Estimated by a model fitted to DFT

ThN(110) (Fm-3m) covered by HfB2(10-11) (P6/mmm) by surrogate r2SCAN+rVV10 → work of separation 2.5 J/m²
Fd-3m MgCu2(111) on P63/mmc WSe2(0001) by surrogate r2SCAN+rVV10 (remark: this method failed a lab check: work of separation) → work of separation 0.9 J/m²
Pnma Nb2C(011) on Pnma CaSnO3(010) by surrogate r2SCAN+rVV10 (remark: this method failed a lab check: work of separation) → work of separation 3.1 J/m²
TiN(001)/Ga2O3(100) (β-gallia structure) by surrogate r2SCAN+rVV10 (remark: this method failed a lab check: a work of adhesion's change between two substrates) → work of separation 0.8 J/m²
Mg(0001) (P63/mmc) covered by Bi2Ru2O7(111) (Fd-3m) by surrogate r2SCAN+rVV10 → work of separation 3.2 J/m²
Pm-3m ScAl3(110) on P6/mmm YSi2(10-10) by surrogate r2SCAN+rVV10 → work of separation 2.3 J/m²
Pd(111)/B-terminated ReB2(0001) (rhenium diboride structure) by surrogate r2SCAN+rVV10 (remark: this method has passed no lab check, and failed one on pairs that react) → work of separation 3.5 J/m²
AlTi4N3(0001) (P63/mmc) covered by TiAl3(112) (I4/mmm) by surrogate r2SCAN+rVV10 → work of separation 4.1 J/m²